Estimated by a model fitted to DFT

## orthorhombic Sr2Si(100) grown on tetragonal Zr3GeO8(001)
estimated r²SCAN+rVV10 results
work of separation: 1 J/m²

## hexagonal Ru(0001) grown on rhombohedral Sb(0001)
estimated r²SCAN+rVV10 results
work of separation: 1.93 J/m²

## cubic YAg(100) grown on tetragonal Ba2OTe(001)
estimated r²SCAN+rVV10 results
remark: this method failed a lab check: work of separation
work of separation: 0.64 J/m²

## Im-3m Li(110) on Fd-3m C(100)
estimated r²SCAN+rVV10 results
remark: this method failed a lab check: work of separation
work of separation: 2.79 J/m²